ML-r2SCAN+rVV10 predicts that Bi3GaO6 [Cmc21] has an effective mass of electrons of 0.97 m0.